Machine-learning estimates, not calculations

According to surrogate HSE06, Al on Hf's site next to Sr on Hf's site in polar orthorhombic HfO2 (Pca21) (remark: shallow levels aren't counted) has a transition level above valence band (0/-1) of 0.97 eV.